# Values estimated by a neural network for known or invented materials

Calculations on a hydrogen interstitial defect (H_i) in tetragonal Cd2CuGaSe4 (space group I-4, tetragonal) with an ML model of the study of a defect (r2SCAN+rVV10, against HSE06's band edges) (remark: further charges may be stable) yield an energy of formation of the defect with the Fermi energy at the gap centre, in the growth limit that favours it of 1.54 eV.
With ML-r2SCAN with HSE06 band edges, we obtain for a zinc antisite on the beryllium site (Zn_Be) in tetragonal As4BeSi2Zn (space group I-4, tetragonal) (growth conditions most conducive to defect formation) (remark: further charges may be stable) a ΔHf (EF = E_VBM + Eg/2) of -0.02 eV.
Calculations on a lithium interstitial defect (Li_i) in orthorhombic As2B3P (space group Cmc21, orthorhombic) with an ML model of the study of a defect (r2SCAN, against HSE06's band edges) (remark: further charges may be stable) yield an energy of formation of the defect with the Fermi energy at the gap centre, in the growth limit that favours it of 2.22 eV.
With ML-r2SCAN with HSE06 band edges, we obtain for a vacant fluorine site (Va_F) in monoclinic AuF4Li (space group C2/c, monoclinic) (growth conditions most conducive to defect formation) (remark: further charges may be stable) a ΔHf (EF = E_VBM + Eg/2) of 1.29 eV.
Calculations on a strontium-on-barium substitution (Sr_Ba) in tetragonal AsBaFZn (space group P4/nmm, tetragonal) (growth conditions most conducive to defect formation) with ML-r2SCAN with HSE06 band edges (remark: further charges may be stable) yield a ΔHf (EF = E_VBM + Eg/2) of 0.03 eV.
With ML-r2SCAN with HSE06 band edges, we obtain for a lithium-on-magnesium substitution (Li_Mg) in hexagonal Mg2O8Ti3 (space group P63mc, hexagonal) (growth conditions most conducive to defect formation) (remark: further charges may be stable) a ΔHf (EF = E_VBM + Eg/2) of 0.57 eV.
Calculations on a nickel interstitial defect (Ni_i) in rhombohedral As2S6Te (space group R3, rhombohedral) (growth conditions most conducive to defect formation) with ML-r2SCAN+rVV10 with HSE06 band edges (remark: further charges may be stable) yield a ΔHf (EF = E_VBM + Eg/2) of 0.88 eV.
With ML-r2SCAN with HSE06 band edges, we obtain for Ho on Zn's site in ZnS (space group R3m) (in the growth that favours it most) (remark: further charges may be stable) a ΔHf (EF = E_VBM + Eg/2) of 1.03 eV.
With ML-r2SCAN+rVV10 with HSE06 band edges, we obtain for interstitial Ba in BaMn3S4 (space group Pbcm) (in the growth that favours it most) (remark: further charges may be stable) a ΔHf (EF = E_VBM + Eg/2) of 3.50 eV.
Calculations on a vacant sulfur site (Va_S) in triclinic CdH2S2 (space group P-1, triclinic) (growth conditions most conducive to defect formation) with ML-r2SCAN with HSE06 band edges (remark: further charges may be stable) yield a ΔHf (EF = E_VBM + Eg/2) of 1.49 eV.
Calculations on a palladium-on-germanium substitution (Pd_Ge) in monoclinic CaGe4O9 (space group C2, monoclinic) (growth conditions most conducive to defect formation) with ML-r2SCAN with HSE06 band edges (remark: further charges may be stable) yield a ΔHf (EF = E_VBM + Eg/2) of 2.13 eV.
Calculations on interstitial Cd in Be3ZnCd4S8 (space group Cm) (in the growth that favours it most) with ML-r2SCAN with HSE06 band edges (remark: further charges may be stable) yield a ΔHf (EF = E_VBM + Eg/2) of 2.39 eV.